Compound  Method  Remark  Valence offset (film less substrate) [eV]
cubic AgBr (100)/trigonal HfSe2 (0001) heterointerface  ML-r2SCAN+rVV10 with HSE06 band edges  -  0.19
orthorhombic Mg2SiO4 (101)/cubic LaP (100) heterointerface  ML-r2SCAN+rVV10 with HSE06 band edges  -  -3.68
B1 MgO (100)/rhombohedral RbDyO2 (0001) heterointerface  ML-r2SCAN+rVV10 with HSE06 band edges  4f levels left out  -4.10
trigonal CaI2 (0001)/tetragonal Sr2TiO4 (001) heterointerface  ML-r2SCAN+rVV10 with HSE06 band edges  -  -1.97